Surrogate-model predictions

| formula | system | theory | binding energy (positive if they attract) (between neutral defects) [eV] |
|---|---|---|---|
| Si | complex of an interstitial Mn atom and S on a lattice site (Mn(i)–S(Si)) | ML-predicted DFT-HSE06 | 1.5 |